Task: estimate the ML-r2SCAN+rVV10 result for the (112) surface of Au2InSe3 (space group Pnma).
Answer: surface energy 0.42 J m-2

Q: What does ML-HSE06 on a learned potential's paths give for La migration by the vacancy mechanism in La3MoSi6O18 (space group P3) (charge: 2, path: the easiest)?
A: The migration barrier E_m is 2.72 eV.

Task: estimate the ML-hybrid DFT (HSE06) result for In substituting for Cd (In_Cd) in tetragonal ordered Cd0.5Zn0.5Te (space group I-42d, tetragonal) (remark: further charges may be stable).
Answer: (0/+1) defect level above the top of the valence band 1.83 eV

Q: What does ML-r2SCAN+U+rVV10 give for tetragonal Cs2Rb4Zn3O6 (space group I4/mmm, tetragonal)?
A: The compression modulus is 35.6 GPa.

Task: estimate the ML-r2SCAN+rVV10 result for KCo4Ga5 (space group P4/nmm).
Answer: E_form -0.13 eV/atom

Q: What does ML-HSE06 + SOC give for In0.125Ga0.875As/In0.125Al0.3125Ga0.5625P on GaP0.5Sb0.5(001) (remark: this method failed a lab check)?
A: The conduction band lineup (In0.125Al0.3125Ga0.5625P measured from In0.125Ga0.875As) is 0.29 eV.

Task: estimate the ML-DFT (r2SCAN) result for the HfIr3/Si(001) interface, with Te segregated at the interface.
Answer: interface energy 0.14 J m-2

Q: What does ML-DFT (r2SCAN) give for monoclinic CuZn(SeO3)2 (space group P21/c, monoclinic)?
A: The compression modulus is 56 GPa.

Q: What does ML-DFT (r2SCAN) give for the (10-10) surface of Hf3Ni2Zn (space group P-3m1)?
A: The surface energy is 1.95 J m-2.

Q: What does ML-DD-RSH-CAM give for rhombohedral Ca3(PSe4)2 (space group R-3m, rhombohedral)?
A: The estimated E_gap is 2.16 eV.

Task: estimate the ML-r2SCAN+rVV10 with HSE06 band edges result for monolayer SnO on PtTe (remark: this method failed a lab check).
Answer: Schottky barrier height for electrons 2.38 eV

Task: estimate the ML-r2SCAN+rVV10 result for glassy B0.68Al0.32O0.28N0.81 (remark: a learned potential made the glass).
Answer: formation energy per atom (E_form) -1.49 eV/atom

Task: estimate the ML-hybrid DFT (HSE06) result for In3NpF7 (space group Cm).
Answer: ε_inf 3.63

Q: What does ML-r2SCAN+rVV10 with HSE06 band edges give for GaGeTe(0001) (R-3m) covered by BaTiO3(110) (P4mm)?
A: The valence band lineup (BaTiO3 measured from GaGeTe) is -2.33 eV.

Task: estimate the ML-r2SCAN+rVV10 with HSE06 band edges result for HfSe3(001) (P21/m) covered by ThCl4(001) (I41/amd).
Answer: valence band lineup (ThCl4 measured from HfSe3) -2.23 eV

Q: What does ML-r2SCAN+rVV10 give for a (0 0 1)-oriented surface of orthorhombic GaAlS3 (space group Pnma, orthorhombic)?
A: The IP is 6.76 eV.

Task: estimate the ML-DFT (r2SCAN) result for CaSi2 on InP(110).
Answer: interface energy -0.34 J m-2

Task: estimate the ML-r2SCAN+U result for monoclinic NiSiB2O6 (space group P2, monoclinic).
Answer: modulus of rigidity (G) 127 GPa

Task: estimate the ML-QSGW result for tetragonal Ca2OSe (space group I-42d, tetragonal).
Answer: estimated E_gap 5.24 eV

Task: estimate the ML-HSE06 + SOC result for the AlSb/In0.0625Al0.3125Ga0.625P heterojunction on GaAs(110) (remark: this method failed a lab check).
Answer: conduction band lineup (In0.0625Al0.3125Ga0.625P measured from AlSb) 0.44 eV

Task: estimate the ML-DFT (r2SCAN) result for the Pd2Si/4H-SiC(000-1) interface.
Answer: interface energy 1.83 J m-2

Task: estimate the ML-r2SCAN+rVV10 with HSE06 band edges result for Sb substituting for Te (Sb_Te) in monoclinic Nb2SiTe4 (space group P21/c, monoclinic) (remark: further charges may be stable).
Answer: (−1/0) defect level above the top of the valence band 0.06 eV

Task: estimate the ML-r2SCAN+rVV10 with HSE06 band edges result for Ru(0001) (P63/mmc)/CaGe2O5(010) (P-1) (remark: this method failed a lab check).
Answer: Schottky barrier height for electrons 0.76 eV

Q: What does ML-r2SCAN with HSE06 band edges give for a vacancy on the Sn sublattice (V_Sn) in monoclinic ordered Zr0.25Ti0.75Sn2O6 (space group C2/m, monoclinic) (under the most favorable growth conditions for the defect) (remark: further charges may be stable)?
A: The defect formation enthalpy with the Fermi energy at midgap is 5.78 eV.

Q: What does ML-DFT (PBEsol) give for PdAsS (space group Pm)?
A: The estimated E_gap is 0.00 eV.

Q: What does ML-r2SCAN+rVV10 give for monoclinic C2H8BiYNS4 (space group P21, monoclinic)?
A: The average electron effective mass is 1.69 mₑ.

Task: estimate the ML model of a dielectric-dependent hybrid + SOC result for β-Al0.5Ga1.5O3/β-Al1.25Ga0.75O3 on β-Ga2O3(001) (remark: this method failed a lab check).
Answer: valence band lineup (β-Al0.5Ga1.5O3 measured from β-Al1.25Ga0.75O3) 0.21 eV

Task: estimate the ML model of a dielectric-dependent hybrid + SOC result for KNbO3/LaGa0.25Sc0.75O3 on BaGeO3(001) (remark: this method failed a lab check).
Answer: valence band lineup (KNbO3 measured from LaGa0.25Sc0.75O3) -0.05 eV

Task: estimate the ML-DFT (r2SCAN) result for cubic Nb4Fe4CoRu3 (space group F-43m, cubic).
Answer: plasma frequency ω_p 2.43 eV

Task: estimate the ML-r2SCAN+U and HSE06 result for monoclinic Ba2Cu(BO3)2 (space group C2/m, monoclinic).
Answer: static dielectric constant ε_0 9.0

Q: What does ML-r2SCAN with HSE06 band edges give for the MoNi3/AlGaAs2(110) interface (remark: this method failed a lab check)?
A: The Schottky barrier height for electrons is 0.83 eV.

Q: What does ML-DFT (r2SCAN) give for ZrO2 covered by largely disordered Co3Mg (remark: a learned potential made the glass; this method failed a lab check)?
A: The effective metal work function is 3.82 eV.